Every entry in this file is a machine-learned estimate of what the listed functional would return, not a calculated or measured result. Some random noise has been added.

The surrogate HSE06 result for the Eb (neutral pair from neutral constituents, isolated defects minus complex) of the Cd–Nb complex (CdSi–NbN) in orthorhombic disilicon dinitride oxide (Cmc21, orthorhombic) is 3.29 eV.
For the binding energy of the complex for neutral pair from neutral constituents (energy cost of separating the pair) for a defect pair of a ruthenium-on-gallium substitution and an antimony-on-arsenic substitution in zinc-blende GaAs, the surrogate HSE06 value is 0.7 eV.
Based on surrogate HSE06, the neutral-pair binding energy (positive when the pair is more stable than its separate neutral parts) for antimony occupying one S site paired with barium on the Mo sublattice at nearest-neighbour distance in monolayer molybdenum disulfide is estimated at about 0.8 eV.
This section concerns a complex of substitutional S on the N site and a Cl interstitial in h-boron nitride (No. 194), whose E_bind (positive if bound) for neutral defects in surrogate HSE06 is about 4.4 eV.
